Machine-learning estimates for known or invented materials.

ML-HSE06 run on Na4Au2BiP in Amm2 finished: estimated band gap = 0.7 eV
ML-r2SCAN run on CsCd4P3 in P4/mmm finished: electronic permittivity by r2SCAN = 9
ML-r²SCAN+rVV10 with HSE06 band edges run on Pt (111) on top of KCl (001) finished: electron barrier = 3.7 eV
ML-r2SCAN run on V in P63/mmc, dilute Mn solute finished: heat of solution from its element = -0.2 eV
ML-r2SCAN run on In dissolved in Ir at 900 K finished: free energy of segregation to grain boundaries = -0.8 eV
ML-r²SCAN+rVV10 run on hexagonal Hf5Si3 (10-10) covered by rhombohedral RbLuSe2 (11-20) (remark: this method failed a lab check) finished: work of separation = 1.6 J/m²
ML-r2SCAN run on ErCu2Al3 in P6/mmm finished: shear modulus = 78 GPa
ML-r²SCAN+rVV10 run on V(110) on MgWO4(−111) (wolframite structure) (remark: this method failed a lab check) finished: work of separation = 2.6 J/m²
ML-r²SCAN with HSE06 band edges run on film of Ti3Pt5 on InAlAs2 (001) (remark: this method failed a lab check) finished: electron barrier = 0.6 eV
ML-r2SCAN run on Li8Bi2PdO10 in C2/m (remark: without LO-TO splitting) finished: highest zone-center phonon frequency = 640 cm-1
ML-HSE06 run on RbCuTeS3 in Pmn2_1 finished: estimated band gap = 2.1 eV
ML-r²SCAN+rVV10 run on monolayer Bi2Te3 on Bi(01-12) finished: unrelaxed work of separation = 0.3 J/m²
ML-r²SCAN+rVV10 with HSE06 band edges run on film of cubic Rb3AuO (110) on loellingite FeAs2 (101) finished: valence offset (film less substrate) = 0.0 eV
an ML model of the study of a defect (r²SCAN, against HSE06's band edges) run on chalcopyrite MgGeP2, iron substituting for magnesium (remark: further charges may be stable) finished: defect's formation energy in mid-gap, under the growth that favours it = 1.4 eV
ML-RPBE run on TiAl2Ge in I-4m2, (112) surface finished: adsorption energy of H by RPBE = -0.3 eV
ML-r2SCAN run on Bi2OF4 in P-1 (remark: without LO-TO splitting) finished: highest zone-center phonon frequency = 564 cm-1
ML-r²SCAN+rVV10 run on KLa7Sb21S44 in P21/m, (001) surface finished: surface energy = 0.3 J/m2
ML-r2SCAN run on Mg2Zn2GeSi in P-6m2 finished: shear modulus = 30 GPa
ML-r2SCAN run on GdInN2 in I-42d, (110) surface, from the bulk band edges finished: ionization energy = 4.1 eV
ML-r2SCAN run on BaRuVO6 in P312 finished: estimated band gap = 1.0 eV
ML-HSE06 + spin-orbit coupling run on In0.5625Al0.25Ga0.1875As0.25P0.75/AlxGa1−xAs (x = 0.9375) on a (001) InP substrate (remark: this method failed a lab check) finished: hole barrier from the first layer into the second = 0.0 eV
ML-r2SCAN run on Hf4TaN4 in I4/m finished: shear modulus = 153 GPa
ML-r2SCAN run on PbAlF5 in C2/c finished: hole mass = 3.2 m_e
ML-r2SCAN run on Ta8Pt2Sn7(10-11) surface in P-3m1 finished: surface energy = 1.4 J/m2